Machine-learning estimates, not calculations

- cubic TbHg(110) on hexagonal NiSb(101̄1): ML-r²SCAN+rVV10 work of separation 2.61 J/m²
- R-3c GaF3(10-14) on R-3c AlF3(01-12): ML-r²SCAN+rVV10 work of separation 1.3 J/m²
- tetragonal TiAl(110) on orthorhombic PdP₂O₆(010): ML-r²SCAN+rVV10 (remark: this method failed a lab check: work of separation) work of separation 1.64 J/m²
- P63/mmc Ti3SiC2(0001) on P63/mcm Zr5Al3C(10-10): ML-r²SCAN+rVV10 work of separation 3.5 J/m²
- TiN(001) on a Nb-terminated aluminium diboride-structured NbB₂(0001) substrate: ML-r²SCAN+rVV10 (remark: this method has passed no lab check, and failed one on pairs that react) work of separation 3 J/m²
- hexagonal NbN(101̄2) on hexagonal SrAg₅(0001): ML-r²SCAN+rVV10 work of separation 2.34 J/m²
- monoclinic HfS₃(001) on ferroelectric orthorhombic ZrO₂(110): ML-r²SCAN+rVV10 work of separation 0.62 J/m²
- I41/amd MoB(001) on I4/mmm Ba2PbO4(001): ML-r²SCAN+rVV10 (remark: this method failed a lab check: work of separation) work of separation 2.01 J/m²
- orthorhombic Ta₃N₅(110) on olivine-type BeAl₂O₄(101): ML-r²SCAN+rVV10 work of separation 2.02 J/m²
- cubic YPt₃(110) on orthorhombic PtGeSe(010): ML-r²SCAN+rVV10 (remark: this method failed a lab check: work of separation) work of separation 2.25 J/m²
- TiAl(101) on ZrSi(210) (FeB structure): ML-r²SCAN+rVV10 (remark: this method has passed no lab check, and failed one on pairs that react) work of separation 3.1 J/m²
- Fm-3m BaSe(100) on C2/c BiVO4(010): ML-r²SCAN+rVV10 work of separation 0.57 J/m²
- hexagonal Ru(0001) on cubic Na₂Se(111): ML-r²SCAN+rVV10 (remark: this method failed a lab check: work of separation) work of separation 0.76 J/m²
- cubic ScB₁₂(111) on rhombohedral PtTe(0001): ML-r²SCAN+rVV10 work of separation 1.15 J/m²
- P-6m2 WN(10-10) on Cmcm TaB(111): ML-r²SCAN+rVV10 work of separation 3 J/m²
- hexagonal Mg(0001) on hexagonal NbAu₂(101̄1): ML-r²SCAN+rVV10 work of separation 2.61 J/m²
- CrB-type NiB(110) on monoclinic Ni₃Sn₄(201̄): ML-r²SCAN+rVV10 work of separation 2.58 J/m²
- chalcopyrite AgGaTe₂(110) on orthorhombic TaVO₅(100): ML-r²SCAN+rVV10 work of separation 0.22 J/m²
- tetragonal VNi₃(112) on trigonal SrMg₂As₂(0001): ML-r²SCAN+rVV10 (remark: this method failed a lab check: work of separation) work of separation 1.85 J/m²
- hexagonal ScB₂(112̄0) on cubic LuRh₂(110): ML-r²SCAN+rVV10 work of separation 4.46 J/m²
- WC-type MoP(101̄0) on fcc Cu(111): ML-r²SCAN+rVV10 work of separation 2.95 J/m²
- tetragonal BaNb₄O₆(001) on trigonal BaSb₂O₆(112̄0): ML-r²SCAN+rVV10 (remark: this method failed a lab check: work of separation) work of separation 2.06 J/m²
- P213 CoSi(100) on R3m RbIO3(11-20): ML-r²SCAN+rVV10 (remark: this method failed a lab check: work of separation) work of separation 1.84 J/m²
- P63/mmc PdTe(10-10) on Pm-3m NdCd(100): ML-r²SCAN+rVV10 work of separation 2.64 J/m²
- cubic CoSi(111) on trigonal CaMg₂Sb₂(0001): ML-r²SCAN+rVV10 (remark: this method failed a lab check: work of separation) work of separation 1.94 J/m²
- I4/mcm Mo2B(001) on Pm-3m ScPd3(100): ML-r²SCAN+rVV10 work of separation 4.6 J/m²
- Im-3m Fe(111) on C2/m AlNbO4(001): ML-r²SCAN+rVV10 (remark: this method failed a lab check: work of separation) work of separation 1.22 J/m²
- tetragonal WSi₂(001) on cubic ScS(100): ML-r²SCAN+rVV10 work of separation 1.87 J/m²
- Bi(0001) on an aluminium diboride-structured ScB₂(101̄1) substrate: ML-r²SCAN+rVV10 (remark: this method has passed no lab check, and failed one on pairs that react) work of separation 1.21 J/m²
- P63/mmc Ho(10-10) on P63/mmc PtSn(10-10): ML-r²SCAN+rVV10 work of separation 3.15 J/m²
- R-3m B6As(10-11) on P-3m1 SrMg2N2(0001): ML-r²SCAN+rVV10 work of separation 1.41 J/m²
- P6/mmm NbB2(10-11) on P63/mmc Co(0001): ML-r²SCAN+rVV10 work of separation 4.28 J/m²